ML estimates (not simulated directly)

formula  symmetry  functional  13 component of the elastic stiffness tensor in Voigt notation [GPa]
C3Ga3Mo2Y4  C2/c, No. 15  ML-r2SCAN  64
Pt5Sr7  C2/m, No. 12  ML-r2SCAN  30
Cu15Ag2Te12P19  Pmn21  ML-r2SCAN+rVV10  49
Ag3HfIn3Te8  R-3m, No. 166  ML-r2SCAN+rVV10  34
Y2Ga7Ge  P-4m2  ML-r2SCAN  60
In2Ir2La  P4/nmm, No. 129  ML-r2SCAN  109
Co4Mo5Rh  P4/mmm, No. 123  ML-r2SCAN  182
Mg5VO6  C2/m  ML-r2SCAN+U  82